Output of a DFT surrogate for real and hypothetical materials (not calculations).

[ML-r2SCAN] GeN₆Rh₂ (space group Immm): optical dielectric constant (real part, 633 nm) = 2
[ML-r2SCAN] HHf₁₄Se₂ (space group Cmmm): optical dielectric constant (real part, 633 nm) = 2
[ML-r2SCAN] Tc-Sc-Zn compound TcSc₂Zn₃ (space group P4/mmm): optical dielectric constant (real part, 633 nm) = 5
[ML-r2SCAN] Y-Pd-Sn compound Y₂Pd₂Sn₃ (space group C2/m): optical dielectric constant (real part, 633 nm) = -3